A fitted model's guesses.

AuZn(110)/BaS3(100) | ML-r2SCAN+rVV10 with HSE06 band edges (remark: this method failed a lab check) | Ec − EF at the interface: 1.06 eV
Cr(110) on ZnTiO3(10−14) (ilmenite structure) | ML-r2SCAN+rVV10 with HSE06 band edges | Ec − EF at the interface: 0.97 eV
Ba2BiSc11O20 in Cm | ML-DFT (r2SCAN) | hole effective mass mp*: 5.8 m_0
CeAlF6 in P312 | ML-r2SCAN+U | ΔEf: -3.92 eV atom⁻¹
CuS6F2 in C2/m | ML-r2SCAN+rVV10 (remark: without LO-TO splitting) | highest-frequency Γ mode without LO–TO splitting: 608 cm-1
Sr3Ga3Ge2TaO14 in P321, (10-10) face | ML-DFT (r2SCAN) | E_surf: 1.09 J/m^2
LiH2AsO4 in Pna2_1, interstitial Li (Li_i) diffusion, ion charge: 2, path: the easiest | ML-HSE06 on a learned potential's paths | diffusion energy barrier: 0.41 eV
MgNiIn2 in Cmcm | ML-DFT (r2SCAN) | plasma energy ħω_p: 5.45 eV
Sr3CrN3 in Cmcm | ML-hybrid DFT (HSE06) | optical permittivity ε_opt: 6.35
Ca5Sn2GeSe2S7 in R-3m | ML-r2SCAN+rVV10 | shear modulus of elasticity: 35.5 GPa
La(111) on CaO(001) (rock salt structure) | ML-r2SCAN+rVV10 with HSE06 band edges | Ec − EF at the interface: 1.27 eV
Cu2O(111)/orthorhombic BaTiO3(100) | ML-r2SCAN+rVV10 with HSE06 band edges | valence band discontinuity ΔEv (positive if higher in Cu2O): 2.18 eV
TiTl4Si3 in I4/mcm, (110) face | ML-DFT (r2SCAN) | work function Φ: 3.83 eV
Ca2CoVO6 in P2_1/c | ML-r2SCANh | ΔEf: -2.61 eV atom⁻¹
CaZrTa2SiO10 in P2_1 | ML-hybrid DFT (HSE06) | optical permittivity ε_opt: 3.84
Li3NdW2O9 in P6_3 | ML-DFT (r2SCAN) | optical permittivity ε_opt: 3.91
CsFe2SnBr8 in P1 | ML-r2SCAN+U+rVV10 | hole effective mass mp*: 9.5 m_0
a-Al0.6Y0.4O1.29N0.14/4H-SiC | ML-r2SCAN with hybrid band edges (remark: a learned potential made the glass; this method failed a lab check) | conduction-band offset ΔEc (Al0.6Y0.4O1.29N0.14 minus 4H-SiC): 0.67 eV
Tl2TiTe3O12 in R-3m | ML-DFT (r2SCAN) | CBM effective mass: 0.82 m_0
a-Si0.84Ta0.16O1.49N0.4 | an ML model of a learned potential | density: 3.30 g/cm³
Na4LiF5 in C2/m | ML-hybrid DFT (HSE06) | predicted bandgap: 8.99 eV
Tl2YNpO6 in Im-3m, T = 300 K | ML-DFT (r2SCAN) | phonon thermal conductivity of the isotopically pure crystal: 2.22 W/(m K)
CsRh15Te2 in P-3 | ML-DFT (r2SCAN) | shear modulus of elasticity: 40.2 GPa
SmOBr in P4/nmm | ML-r2SCAN and r2SCAN+rVV10 | optical permittivity ε_opt: 4.14
CsWS3 in C2/c | ML-r2SCAN+rVV10 | K0: 17.8 GPa
crystalline MoV on amorphous Al2O3 | ML-DFT (r2SCAN) (remark: a learned potential made the glass; this method failed a lab check) | EWF: 4.14 eV
R-3c Zr3O(0001) on Cmcm Hf3AlN(001), fit 3 | ML-r2SCAN+rVV10 (remark: this method failed a lab check) | work of separation: 3.70 J/m^2
interface of GaAsP (P fraction 0.6875) with GaAs on a (001) In0.625Ga0.375P substrate | ML-HSE06+SOC (remark: this method failed a lab check) | conduction band discontinuity ΔEc (positive if higher in GaAs): -0.20 eV
MnNiS4 in I4mm | ML-r2SCAN+U | K0: 65 GPa
interface of In0.0625Al0.125Ga0.8125As0.875Sb0.125 with ZnSe on a (001) InP substrate | ML-HSE06+SOC (remark: this method failed a lab check) | conduction band discontinuity ΔEc (positive if higher in ZnSe): 0.26 eV
Pt2Bi3Sb in R-3, (10-10) face | ML-DFT (r2SCAN) | E_ads(H) from r2SCAN: -0.08 eV
a-Ta2O5–PbO (41.8 mol% Ta2O5, 58.2 mol% PbO) | ML-r2SCAN+rVV10 (remark: a learned potential made the glass) | density: 8.02 g/cm³